Output of a DFT surrogate for materials that may not exist (not simulated directly)

ML-HSE06, on the structure from r2SCAN+D4 run on molybdenum(II) chloride (MoCl₂) (No. 194) finished: high-frequency dielectric constant (HSE06) = 4.33
ML-r²SCAN run on Sr₃Li₆Al₂Ge₃Se₁₅ (No. 4) finished: electronic part of the relative permittivity at the r²SCAN level = 5.27